Surrogate-model predictions (not calculations).

| Formula | Space group | Case | Theory | Remark | Defect formation energy at the valence band maximum (q = +2) [eV] |
|---|---|---|---|---|---|
| Ba3MgNb2O9 | P-3m1 | Co on Mg's site, in the growth that favours it most | ML-r²SCAN with HSE06 band edges | further charges may be stable | -3.38 |
| Bi2TeS2 | P3m1 | missing sulfur atom, in the growth that favours it most | ML-r²SCAN+rVV10 with HSE06 band edges | further charges may be stable | -0.77 |
| AcNbO4 | P21/c | Nb vacancy, in the growth that favours it most | ML-r²SCAN with HSE06 band edges | further charges may be stable | 2.40 |
| zinc selenide (ZnSe) | P3_221 | missing zinc atom, in the growth that favours it most | ML-r²SCAN+rVV10 with HSE06 band edges | further charges may be stable | 1.29 |
| Cs5BiMo4O16 | C2/c | nitrogen atom occupying an oxygen lattice site, in the growth that favours it most | ML-r²SCAN with HSE06 band edges | further charges may be stable | 0.53 |
| ZnHg3S4 | P-43m | S on Hg's site, in the growth that favours it most | ML-r²SCAN+rVV10 with HSE06 band edges | further charges may be stable | 0.76 |
| MgZn3O4 | Cm | nitrogen atom occupying an oxygen lattice site, in the growth that favours it most | ML-r²SCAN with HSE06 band edges | further charges may be stable | 1.88 |
| Ag2HgGeS4 | Pc | mercury-on-germanium antisite defect, in the growth that favours it most | ML-r²SCAN with HSE06 band edges | further charges may be stable | 1.47 |
| zirconium trisulfide (ZrS3) | P2_1/m | nitrogen atom occupying a sulfur lattice site, in the growth that favours it most | ML-r²SCAN+rVV10 with HSE06 band edges | further charges may be stable | 1.83 |
| silicon (Si) | Fd-3m | interstitial silicon, in the growth that favours it most | ML-r²SCAN with HSE06 band edges | further charges may be stable | 3.04 |
| lanthanum gallate (LaGaO3) | Pnma | nitrogen atom occupying an oxygen lattice site, in the growth that favours it most | ML-r²SCAN with HSE06 band edges | further charges may be stable | -0.14 |
| barium trimolybdate (BaMo3O10) | P2_1/c | sulfur atom occupying an oxygen lattice site, in the growth that favours it most | ML-r²SCAN with HSE06 band edges | further charges may be stable | -1.37 |
| BaYCuTe3 | Cmcm | iron atom occupying a copper lattice site, in the growth that favours it most | ML-r²SCAN+rVV10 with HSE06 band edges | further charges may be stable | 0.33 |
| magnesium selenide (MgSe) | F-43m | selenium-on-magnesium antisite defect, in the growth that favours it most | ML-r²SCAN with HSE06 band edges | further charges may be stable | 0.17 |
| RhTaO4 | P2_1/c | nitrogen atom occupying an oxygen lattice site, in the growth that favours it most | ML-r²SCAN with HSE06 band edges | further charges may be stable | 2.80 |
| La3YO6 | Ia-3 | vanadium atom occupying a lanthanum lattice site, in the growth that favours it most | ML-r²SCAN with HSE06 band edges | further charges may be stable | -3.47 |
| Ag2MgGeS4 | I-4 | Ni on Ag's site, in the growth that favours it most | ML-r²SCAN with HSE06 band edges | further charges may be stable | 0.05 |
| Be3HgSe4 | P-43m | interstitial Se, in the growth that favours it most | ML-r²SCAN+rVV10 with HSE06 band edges | further charges may be stable | 1.76 |
| Hf3SiO8 | I-42m | missing oxygen atom, in the growth that favours it most | ML-r²SCAN with HSE06 band edges | further charges may be stable | -6.43 |
| MgSnAsP | I2_12_12_1 | missing tin atom, in the growth that favours it most | ML-r²SCAN with HSE06 band edges | further charges may be stable | 1.50 |
| BaCr2Si2O8 | C2/c | interstitial O, in the growth that favours it most | ML-r²SCAN with HSE06 band edges | further charges may be stable | 1.16 |
| Sr2NiMoO6 | I4/m | Cu on Ni's site, in the growth that favours it most | ML-r²SCAN with HSE06 band edges | further charges may be stable | -1.90 |
| Pr4Ga2O9 | P-3c1 | Ga vacancy, in the growth that favours it most | ML-r²SCAN with HSE06 band edges | further charges may be stable | 2.20 |
| Mg6GeO8 | Fm-3m | nitrogen atom occupying an oxygen lattice site, in the growth that favours it most | ML-r²SCAN with HSE06 band edges | further charges may be stable | 1.81 |
| magnesium telluride (MgTe) | P6_3/mmc | antimony atom occupying a tellurium lattice site, in the growth that favours it most | ML-r²SCAN+rVV10 with HSE06 band edges | further charges may be stable | 0.87 |
| KErTe2 | R-3m | Te on K's site, in the growth that favours it most | ML-r²SCAN with HSE06 band edges | further charges may be stable | 0.90 |
| BaGa(InO3)F2 | P6_3/m | missing gallium atom, in the growth that favours it most | ML-r²SCAN with HSE06 band edges | further charges may be stable | 2.73 |
| scandium oxybromide (ScOBr) | Pmmn | missing oxygen atom, in the growth that favours it most | ML-r²SCAN+rVV10 with HSE06 band edges | further charges may be stable | -4.80 |
| ZnGa2SnP4 | I-42m | missing phosphorus atom, in the growth that favours it most | ML-r²SCAN with HSE06 band edges | further charges may be stable | 1.54 |
| Li3Mg2SbO6 | C2/m | cobalt atom occupying a magnesium lattice site, in the growth that favours it most | ML-r²SCAN with HSE06 band edges | further charges may be stable | -3.48 |
| Mg3ScCdInS7 | Fmmm | indium-on-sulfur antisite defect, in the growth that favours it most | ML-r²SCAN with HSE06 band edges | further charges may be stable | 0.05 |
| Li4WS5 | P-1 | nitrogen atom occupying a sulfur lattice site, in the growth that favours it most | ML-r²SCAN with HSE06 band edges | further charges may be stable | 1.35 |